Machine-learning estimates, not calculations

- 4H-SiC (P63mc), Cl on C's site next to interstitial Co: surrogate HSE binding energy of the complex (neutral defects, positive if bound) 1.37 eV
- ZB indium phosphide, Hf–Cu defect pair (Hf(In)–Cu(i)): ML-estimated HSE binding energy of the complex (E_F = E_v + E_g/2, positive if bound) -0.25 eV
- ordered Hf0.5Zr0.5O2 (Pc), Ta–Ti defect pair (Ta(Hf)–Ti(Hf)), long-range-ordered alloy: estimated HSE binding energy of the complex ((Ta(Hf)–Ti(Hf))^2- from Ta(Hf)^- + Ti(Hf)^-, positive if bound) 0.09 eV
- monoclinic hafnium oxide, vacancy–Ni defect pair (V(Hf)–Ni(i)): ML-predicted HSE binding energy of the complex (E_F = E_v + E_g/2, positive if bound) 3.99 eV
- monoclinic ZrO2 (P21/c), Ti on Zr's site next to interstitial Co: estimated HSE binding energy of the complex (E_F = E_v + E_g/2, positive if bound) 0.34 eV
- hexagonal boron nitride, complex of a substitutional Si impurity at the B site and vanadium in an interstitial position: ML-HSE binding energy of the complex (p-type limit, E_F = E_v, positive if bound) -1.48 eV
- zinc telluride (F-43m), In–Mo defect pair (In(Zn)–Mo(Zn)): estimated HSE binding energy of the complex ((In(Zn)–Mo(Zn))^+ from In(Zn)^+ + Mo(Zn)^0, positive if bound) 0.12 eV
- θ-alumina (C2/m), Be–H defect pair (Be(i)–H(i)): surrogate HSE binding energy of the complex (neutral defects, positive if bound) 2.37 eV
- wurtzite gallium nitride, Al–Se defect pair (Al(Ga)–Se(N)): ML-predicted HSE binding energy of the complex ((Al(Ga)–Se(N))^+ from Al(Ga)^0 + Se(N)^+, positive if bound) -0.09 eV
- low quartz (silica), Sr–Na defect pair (Sr(Si)–Na(i)): surrogate HSE binding energy of the complex ((Sr(Si)–Na(i))^2+ from Sr(Si)^+ + Na(i)^+, positive if bound) 0.26 eV
- zinc-blende SiGe (F-43m), Pt on Si's site next to interstitial Co, an ordered alloy: ML-predicted HSE binding energy of the complex (n-type limit, E_F = E_c, positive if bound) 0.98 eV
- cubic diamond (carbon), Al–Y defect pair (Al(C)–Y(C)): estimated HSE binding energy of the complex (E_F = E_v + E_g/2, positive if bound) 2.54 eV